Approximate values: calculated results with some random noise added.

In approximate HSE06, the binding energy (positive if they attract) (between neutral defects) associated with La on Zr's site next to N on O's site in HfZrO4 (Pc, an ordered alloy) is 1.93 eV.
Estimated binding energy (positive if they attract) (between neutral defects) for Be on Al's site next to Ga on Al's site in wurtzite AlN (P63mc) (approximate HSE06): about 0.69 eV.
Next is a nearest-neighbor K_i–S_O pair in α-quartz silicon dioxide (P3221, #154) (remark: the host may rearrange around S_O–K_i(0)), where approximate HSE06 puts the binding energy (positive if they attract) (between neutral defects) at about 1.11 eV.
Q: What is the approximate HSE06 binding energy (positive if they attract) (between neutral defects) for a nearest-neighbor V_O–Mg_Ti pair in rutile (titania) (remark: sensitive to the host's soft mode)? A: about 5.89 eV.
Approximate HSE06 | a nearest-neighbor O_S–O_S pair in 2H-molybdenum(IV) sulfide (P63/mmc, #194) | binding energy (positive if they attract) (between neutral defects) | about 0.11 eV
The value we adopt for the approximate HSE06 binding energy (positive if they attract) (between neutral defects) of a nearest-neighbor O_i–Zr_Hf pair in monoclinic hafnium dioxide (P21/c, #14) is about 0.05 eV.
In this work, the binding energy (positive if they attract) (between neutral defects) for a nearest-neighbor V_As–Te_As pair in cubic gallium(III) arsenide (remark: the host may rearrange around Te_As–v_As(0); Te_As–v_As can rearrange into a lower defect; v_As can rearrange into a lower defect) at the approximate HSE06 level is 1.3 eV.
